Pd3 Sb8 W1 [#148] by ML-r2SCAN meta-GGA → daylight through a 10 nm film 14 %
Mo3 Pd2 Rh3 [#71] by ML-r2SCAN meta-GGA → daylight through a 10 nm film 9 %